Values estimated by a neural network for known or invented materials (not first-principles results):

At the ML-DFT-r2SCAN level, hexagonal CdGe3Ni2O12Sc2 (space group P6_3/m, hexagonal) shows a static dielectric constant κ of 11.8. At the ML-r²SCAN and HSE06 level, Li2Cr2O7·2H2O (space group C2/c) shows a static dielectric constant κ of 6.9. According to ML-r²SCANh, Mg2ZrTiO6 (space group I-4m2) has a static dielectric constant κ of 20.2. At the ML-r²SCAN and r²SCAN+rVV10 level, Mg3Zn3As4 (space group Cm) shows a static dielectric constant κ of 23.8. According to ML-DFT-r2SCAN, Na4TeO5 (space group I4) has a static dielectric constant κ of 7.8. According to ML-DFT-HSE06, rhombohedral Bi3LuO6 (space group R-3, rhombohedral) has a static dielectric constant κ of 32.6. According to ML-DFT-r2SCAN, rhombohedral Ca3N3Si (space group R-3, rhombohedral) has a static dielectric constant κ of 13.1. At the ML-DFT-r2SCAN level, Cs4P2Se6·4H2O (space group Pnnm) shows a static dielectric constant κ of 7.2. At the ML-DFT-r2SCAN level, trigonal GaIO6Zn (space group P321, trigonal) shows a static dielectric constant κ of 12.0. At the ML-DFT-r2SCAN level, CuAlBiO4 (space group R3c) shows a static dielectric constant κ of 16.5. At the ML-r²SCAN+U and HSE06 level, orthorhombic BFeGeO4 (space group Pnma, orthorhombic) shows a static dielectric constant κ of 12.6. At the ML-r²SCAN and r²SCAN+rVV10 level, triclinic In2O2Te2Zn (space group P1, triclinic) shows a static dielectric constant κ of 13.4. According to ML-r²SCAN+U and HSE06, triclinic Fe38O39 (space group P-1, triclinic) has a static dielectric constant κ of 16.8. According to ML-DFT-r2SCAN, hexagonal O5Sr2Y2 (space group P6_3/mmc, hexagonal) has a static dielectric constant κ of 14.9. According to ML-r²SCAN+U and PBEsol+U, monoclinic zinc thiochromite (space group C2/m, monoclinic) has a static dielectric constant κ of 19.5. According to ML-r²SCAN+U and HSE06, CoV2O6 (space group C2/c) has a static dielectric constant κ of 8.6.